* Rb3Cs2AsO6 (C2/m): ML-DFT (r2SCAN) hole mass 9.0 m_e
* NbTeBr3 (P2/c): ML-r2SCAN+rVV10 hole mass 1.74 m_e